Learned estimates of DFT results for known or invented materials:

Within ML-HSE06 on a learned potential's paths, diffusion of interstitial beryllium in ZnBeSe$_2$ (I$\bar{4}$2d) (ion charge: 1, path: the easiest) is found to have a migration energy of 0.63 eV.
In$_2$Ge$_3$Bi$_2$ (Pnnm) was studied in ML-r2SCAN+rVV10, where its bulk modulus B equals 44.9 GPa.
Within ML-r2SCAN+U, NiPuAtO$_6$ (Cm) is found to have an E$_{form}$ of -1.60 eV/atom.
Cu$_2$PtO$_3$ (Cccm) was studied in ML-r2SCAN, where its α$_V$/3 at 300 K equals 4.2 ×10⁻⁶ K⁻¹.